crystal	space group	case	method	remark	result
LaGaO3/SrSnO3 on SrTiO3(001)	-	-	an ML model of a dielectric-dependent hybrid+SOC	this method failed a lab check	conduction-band offset (SrSnO3 minus LaGaO3) -1.7 eV
Cu(100)/IrSb3(110) Schottky contact	-	-	ML-r2SCAN+rVV10 with HSE06 band edges	this method failed a lab check	n-SBH 0.8 eV
Ag(111)/IrO2(100) (rutile type) interface	-	-	ML-r2SCAN+rVV10	this method failed a lab check	separation work 1.8 J/m2
β-Al1.25In0.25Ga0.5O3/β-Al1.5In0.5O3 on β-Al1.5Ga0.5O3(001)	-	-	an ML model of a dielectric-dependent hybrid+SOC	this method failed a lab check	conduction-band offset (β-Al1.5In0.5O3 minus β-Al1.25In0.25Ga0.5O3) 0.1 eV
a-GeSbTeSe (atomic ratio Ge:Sb:Te:Se = 53:12:12:23)	-	-	ML-r2SCAN+rVV10	a learned potential made the glass	tensile modulus 39 GPa
MgScTi(130)	Cmcm, orthorhombic	-	ML-r2SCAN	-	WF 3.5 eV
Ge/In0.5Al0.5As on Si0.625Ge0.375(001)	-	-	ML-HSE06+SOC	this method failed a lab check	conduction-band offset (In0.5Al0.5As minus Ge) -0.1 eV
AlNi10Ge3Pd2	P-3	Ni migration by the vacancy mechanism, path: the easiest	ML-r2SCAN on a learned potential's paths	-	activation energy for migration 0.9 eV